Approximate values: calculated results with some random noise added.

Entry for 1L-In2Se3-tet/1L-arsenene: approximate r2SCAN+rVV10 with HSE06 band edges conduction-band edge of In$_2$Se$_3$-tet above that of arsenene = about -0.48 eV.
Q: What is the approximate HSE migration barrier for 3D percolation for interstitial Li diffusion in Y$_3$Al$_5$O$_{12}$ (Ia$\bar{3}$d, garnet, charge state +1)? A: about 0.3 eV.
Approximate HSE06 with spin–orbit coupling conduction-band edge of Zn$_{0.625}$Mg$_{0.375}$Se$_{0.5625}$Te$_{0.4375}$ above that of InAs for InAs/Zn$_{0.625}$Mg$_{0.375}$Se$_{0.5625}$Te$_{0.4375}$, pseudomorphic on InAs(110) (remark: this method failed a lab check: barrier for electrons): about 1.01 eV.
The approximate r2SCAN+rVV10 with HSE06 band edges value of the valence-band edge of MgRh$_2$O$_4$ above that of CrSi$_2$ for a MgRh$_2$O$_4$(110)/CrSi$_2$(10$\bar{1}$0) junction is -1.09 eV.
The approximate PBE0 data give the binding energy (positive = bound) for (F$_{\mathrm{O}}$–Zr$_{\mathrm{La}}$) (q = -1) from F$_{\mathrm{O}}$ (q = 0) + Zr$_{\mathrm{La}}$ (q = -1) for a complex of a Zr dopant on a La site and a F dopant on an O site in hexagonal La$_2$O$_3$ (P$\bar{3}$m1) (remark: a level of F_O(0) may be missing) as 0.87 eV.
As for a PrCd(111)/HfS$_2$(0001) stack (remark: this method failed a lab check: work of separation), the work of separation (WoS) with approximate r2SCAN+rVV10 comes out at about 1.53 J m⁻².
In the approximate r2SCAN+rVV10 with HSE06 band edges description of a La$_2$Zr$_2$O$_7$(110)/ZnSnP$_2$(110) junction, the valence-band edge of La$_2$Zr$_2$O$_7$ above that of ZnSnP$_2$ is about -3.1 eV.
Next is the H interstitial in 4H-SiC (P6$_3$mc), where approximate r²SCAN puts the metastable acceptor ionization energy (0/-) at 0.85 eV.
The approximate r2SCAN+rVV10 with HSE06 band edges result for the conduction-band edge of La$_2$Si$_2$O$_7$ above that of MgS of a La$_2$Si$_2$O$_7$(011)/MgS(100) junction is about 1.8 eV.
Within the approximate r²SCAN approximation, the E$_m$ in the (0 1 0) plane (upper bound) for Ni migration by the interstitial mechanism in HfO2 (Pca21, polar orthorhombic, charge 0) takes the value about 1.25 eV.
In this work, the hole Schottky barrier for 1L-PdSe$_2$/IrO$_2$(110) (remark: this method failed a lab check: a barrier's change between two contacts, against spectra) at the approximate r2SCAN+rVV10 with HSE06 band edges level is 1.42 eV.
Note that the approximate HSE binding energy (positive = bound) for (C$_{\mathrm{O}}$–Y$_{\mathrm{Hf}}$) (q = +1) from C$_{\mathrm{O}}$ (q = +2) + Y$_{\mathrm{Hf}}$ (q = -1) for a complex of an Y dopant on a Hf site and a C dopant on an O site in HfO$_2$ (Pca2$_1$) is about 0.47 eV.
Here the conduction-band edge of BiTeI above that of HfNCl for 1L-BiTeI/1L-HfNCl is given by approximate r2SCAN+rVV10 with HSE06 band edges as about -0.87 eV.
For a complex of a missing In atom and a Hf dopant on an In site in InGaZnO$_4$ (P2/m, an ordered alloy) (remark: Hf_In–v_In can rearrange into a lower defect), approximate r²SCAN gives the binding energy (positive = bound) for (Hf$_{\mathrm{In}}$–v$_{\mathrm{In}}$) (q = -2) from Hf$_{\mathrm{In}}$ (q = +1) + v$_{\mathrm{In}}$ (q = -3) as about 1.09 eV.
If approximate r2SCAN+rVV10 is used for 1L-GeS/Ti(10$\bar{1}$1) (remark: the sheet didn't stay whole), the resulting ideal work of separation (unrelaxed) is about 5.29 J m⁻².
